crystal & symmetry & functional & effective d33 along the optimum direction [pC/N] \\
\hline
BaMoSeO6 & C2 & ML-r2SCAN and HSE06 & 12.7 \\
BaSrTeSe & R3m & ML-r2SCAN+rVV10 and r2SCAN & 1.1 \\
tetragonal CuGaMn2S4 & I-42m & ML-r2SCAN & 2.5 \\
tetragonal CuLi2TaTe4 & P-42m & ML-r2SCAN+rVV10 and r2SCAN & 3.6 \\
Ba4La6O12S & I-43m & ML-r2SCAN & 3.4 \\
tetragonal BaCa2OSb2Sr & I4mm & ML-r2SCAN+rVV10 and r2SCAN & 13.2 \\
Cs3Mo(O2)4 & I-42m & ML-r2SCAN & 7.2 \\
orthorhombic C2O9PbW3 & Pmn21 & ML-r2SCAN & 6.0 \\
tetragonal CoNiO6Te & P42nm & ML-PBEsol+U & 1.0 \\
tetragonal Au2Cu3Te10Ti2Tl2V & P-42m & ML-r2SCAN+rVV10 and r2SCAN & 7.5 \\
NaHTeO3 & P212121 & ML-r2SCAN & 2.8 \\
rhombohedral Ba3O8Se4Zn9 & R3m & ML-r2SCAN & 3.6 \\
TlYV2O8 & I-4m2 & ML-r2SCAN & 0.9 \\
cubic CuNdSe8Y4 & F-43m & ML-r2SCAN+U and HSE06 & 1.7 \\
orthorhombic H2LiO4P & Pna21 & ML-r2SCAN & 5.2 \\
Ti2Ni2InBi & I-42d & ML-r2SCAN & 6.6 \\